These calculated values have been blurred a little, so none is exact.

The value we adopt for the approximate HSE06 complex binding energy for p-type limit, E$_{F}$ = E$_{v}$ (isolated defects minus complex) of Vac$_{O}$-Ga$_{Zn}$ in wurtzite ZnO is -1.59 eV.
Using approximate HSE06+SOC, we find that the electron SBH shift for substitutional As on Ge site 3 of plane 4, with 2 Ge and 2 Si nearest neighbors, in sample 22 of an amorphous Ti$_{0.50}$(Si,Ge)0.50 contact to Si$_{0.5}$Ge$_{0.5}$ is about -0.69 eV.
Within the approximate r2SCAN+rVV10 with HSE06 band edges approximation, the conduction band offset of PtSSe with respect to WTeS for PtSSe on WTeS takes the value about 0.5 eV.
If you need the valence band offset of GaAs with respect to Al$_{0.4375}$Ga$_{0.5625}$As for a GaAs/Al$_{x}$Ga$_{1-x}$As (x = 0.4375) heterostructure (substrate: GaAs(001)), approximate HSE06+SOC gives about 0.46 eV.
Estimated transition level ε(+1/0) measured from the VBM for C on N's site next to Ge on Ga's site in wurtzite GaN (P63mc) (approximate r2SCAN): 0.03 eV.
The entry for Vac$_{C}$-P$_{C}$ in diamond (C) records the approximate r2SCAN complex binding energy for (P$_{C}$-Vac$_{C}$)$^{•}$ from P$_{C}^{•}$ + Vac$_{C}^{×}$ (isolated defects minus complex) as about 4.09 eV.
Approximate r2SCAN+rVV10 separation work for a hexagonal Hf(10$\bar{1}$0)/B1 CdO(100) junction (remark: this method failed a lab check: work of separation): 3.33 J/m2.
Applied to the GaP/Si(001) heterointerface, approximate HSE06 gives the valence band offset of GaP with respect to Si as about -0.9 eV.
